Ba3NaHf7N9 [#166] by ML-r²SCAN => elastic constant (C44) 67.4 GPa